A fitted model's guesses for possibly hypothetical materials (not first-principles results)

ML-r2SCAN predicts that ScCa₂NaO₄ (space group I4/mmm) has a static dielectric constant ε0 of 18.8.
ML-HSEsol gives NdCsO₂ (space group P6₃/mmc) (remark: 4f levels left out) an estimated band-gap energy of 4.21 eV.
ML-r2SCAN gives a ScAg₄/gallium nitride (0001̄) Schottky junction an interface energy E_int of 0.84 J m-2.
ML-r2SCAN predicts that AgHSe₄ (space group P2/m) has a shear modulus of 9.9 GPa.
ML-PBEsol gives a neutral N vacancy in Zr11Nb5N16 (space group I4mm) (N-rich) an E_form of 1.00 eV.
ML-r2SCAN+rVV10 gives NdAc₂Na₄Cs₃S₈ (space group C2/m) a CBM effective mass of 0.71 m_e.
ML-r2SCAN predicts that a neutral gallium vacancy defect in Ir₃Ga₅Sr₅ (space group R3̄m) (Ga-rich regime) has an E_form of 1.67 eV.
ML-DD-RSH-CAM with spin-orbit coupling gives KGeTe₂ (space group P2₁/c) an estimated band-gap energy of 1.52 eV.
ML-r2SCAN predicts that the Mo₄BaTi (101̄0) surface (space group P6₃mc) has a surface energy of 1.07 J m-2.
ML-r2SCAN gives KLuSe₂O₈ (space group R3̄) a direction-averaged phonon thermal conductivity of the isotopically pure crystal at 300 K from the Boltzmann transport equation with r2SCAN of 1.04 W/m·K.
ML-r2SCAN+rVV10 predicts that Ba₂SiSe₄ (space group Ama2) has a CBM effective mass of 0.64 m_e.
ML-r2SCAN+rVV10 gives Bi₃CaZr₃ (space group P4₂/mmc) a heat of formation of -0.52 eV atom⁻¹.